Estimates from a network trained on simulations for materials that may not exist (not calculations):

Crystal & Space group & Case & Theory & Remark & (0/-) defect level above the top of the valence band [eV] \\
\hline
orthorhombic SbO$_5$P & P2$_1$2$_1$2$_1$, orthorhombic & point defect v$_{O}$ & ML-HSE06 hybrid DFT & further charges may be stable & 4.11 \\
tetragonal tritin tetraoxide (Sn$_3$O$_4$) & P4$_2$/mbc, tetragonal & point defect C$_{O}$ & ML-HSE06 hybrid DFT & further charges may be stable & 0.86 \\
orthorhombic BiYO$_3$ & Pnma, orthorhombic & point defect N$_{O}$ & ML-r2SCAN with HSE06 band edges & further charges may be stable & 0.95 \\
cryolite-type sodium hexafluoroscandate & - & point defect O$_{F}$ & ML-HSE06 hybrid DFT & further charges may be stable & 4.51 \\
monoclinic C$_{10}$H$_{14}$Zn$_2$I$_2$N$_4$Se$_2$ & P2$_1$/c, monoclinic & point defect v$_{I}$ & ML-HSE06 hybrid DFT & further charges may be stable & 3.56 \\
rhombohedral In$_2$Mg$_2$S$_5$ & R3m, rhombohedral & point defect Li$_{Mg}$ & ML-r2SCAN+rVV10 with HSE06 band edges & further charges may be stable & 0.51 \\
orthorhombic HfMgSb$_2$O$_8$ & Cmmm, orthorhombic & point defect K$_{Hf}$ & ML-r2SCAN with HSE06 band edges & further charges may be stable & 1.16 \\
Cu3Ga3Te4Se2 & C2 & V on Ga's site & ML-HSE06 hybrid DFT & further charges may be stable & 0.88 \\
rhombohedral HfZnO$_3$ & R$\bar{3}$c, rhombohedral & point defect v$_{Zn}$ & ML-HSE06 hybrid DFT & further charges may be stable & 0.83 \\
triclinic P$_2$Se$_7$ & P$\bar{1}$, triclinic & point defect v$_{P}$ & ML-HSE06 hybrid DFT & further charges may be stable & 1.09 \\
tetragonal GaInN$_2$ & I$\bar{4}$2d, tetragonal & point defect Mg$_{In}$ & ML-HSE06 hybrid DFT & further charges may be stable & 0.05 \\
monoclinic MgSiSe$_3$ & C2/c, monoclinic & point defect Li$_{Mg}$ & ML-HSE06 hybrid DFT & further charges may be stable & 0.38 \\
cubic IrBiSe & P2$_1$3, cubic & point defect N$_{Se}$ & ML-r2SCAN with HSE06 band edges & further charges may be stable & 0.70 \\
monoclinic dipotassium tetrathionate (KS$_2$O$_3$) & Cc, monoclinic & point defect N$_{O}$ & ML-HSE06 hybrid DFT & further charges may be stable & 2.20 \\
triclinic Al$_{27}$As$_{26}$N & P1, triclinic & point defect N$_{i}$ & ML-HSE06 hybrid DFT & further charges may be stable & 0.90 \\
TeO2 & P212121 & C on Te's site & ML-DD-RSH-CAM & further charges may be stable & 2.89 \\